{"compound": "potassium niobate/lead metastannate interface (substrate: La0.5Y0.5Ga0.25Sc0.75O3(001))", "method": "an ML model of a dielectric-dependent hybrid+SOC", "remark": "this method failed a lab check", "valence band lineup (KNbO3 measured from PbSnO3) [eV]": -0.4}
{"compound": "monoclinic Ca4SrK", "space_group": "C2/c, #15", "system": "Vac_Ca^×, in the calcium-rich limit", "method": "ML-r2SCAN+rVV10", "energy of formation [eV]": 0.8}